a fcc Cu(110)/monoclinic As2Te3(001) stack was studied in ML-r2SCAN+rVV10 (remark: this method failed a lab check), where its work of interfacial separation equals 1.70 J/m².
AlZr5W2Re10 in Imm2 was studied in ML-r²SCAN, where its rigidity modulus equals 86 GPa.
Within ML-r2SCAN with HSE06 band edges, interstitial copper (Cu(i)) in VCu7Bi7O23 in Pnma (at the chemical potential limit most favorable to the defect) (remark: further charges may be stable) is found to have a midgap formation energy of 1.15 eV.
Within ML-r2SCAN+rVV10 with HSE06 band edges, Pm-3m ScPt(111) on Fm-3m K2Te(111) (remark: this method failed a lab check) is found to have an electron barrier height of 0.39 eV.
Within ML-HSE06, W6Mo2Cr in Fmmm is found to have an estimated bandgap energy of 0.00 eV.
The (211) surface of U2Pt2Cd in P4/mbm was studied in ML-r2SCAN+rVV10, where its WF equals 3.50 eV.
Within ML-r2SCAN+rVV10, a tetragonal Ba4Sb2O(001)/rock-salt MgO(100) stack (remark: this method failed a lab check) is found to have a work of interfacial separation of 0.44 J/m².
Within ML-HSE06, magnesium replacing aluminum (Mg(Al)) in barium thioaluminate in Fddd (remark: further charges may be stable) is found to have a (0/-1) CTL above the VBM of 0.75 eV.